ML-r2SCAN+rVV10 with HSE06 band edges gives the orthorhombic perovskite-structured LaGaO<sub>3</sub>(100)/Re(0001) interface an electron barrier height of 1.90 eV.

ML-r2SCAN+rVV10 with HSE06 band edges predicts that the scheelite-structured LiYF<sub>4</sub>(112)/In(101) interface has an electron barrier height of 3.64 eV.

ML-r2SCAN+rVV10 with HSE06 band edges predicts that NiAl(110) on PbO(001) (litharge structure) has an electron barrier height of 0.83 eV.

ML-r2SCAN+rVV10 with HSE06 band edges predicts that Ir(001) on YOF(0001) (rhombohedral oxyfluoride structure) has an electron barrier height of 4.03 eV.

ML-r2SCAN+rVV10 with HSE06 band edges predicts that the SiO<sub>2</sub>(111) (α-cristobalite type)/Ag(111) interface has an electron barrier height of 4.79 eV.

ML-r2SCAN+rVV10 with HSE06 band edges gives Sr(111) on Al2O3(0001) (corundum structure) an electron barrier height of 2.81 eV.

ML-r2SCAN+rVV10 with HSE06 band edges gives the ilmenite-structured ZnTiO<sub>3</sub>(10−14)/Pd(001) interface an electron barrier height of 1.86 eV.

ML-r2SCAN+rVV10 with HSE06 band edges gives the spinel-structured ZnGa<sub>2</sub>O<sub>4</sub>(001)/Ta(110) interface an electron barrier height of 0.31 eV.